These calculated values have been blurred a little, so none is exact

wurtzite gallium mononitride, beryllium–iron complex ($\mathrm{Be_{Ga}}$–$\mathrm{Fe_{Ga}}$) by approximate HSE06 → complex binding energy for ($\mathrm{Be_{Ga}}$-$\mathrm{Fe_{Ga}}$) (q = -2) from $\mathrm{Be_{Ga}}$ (q = -1) + $\mathrm{Fe_{Ga}}$ (q = -1) (> 0 is attractive) -0.04 eV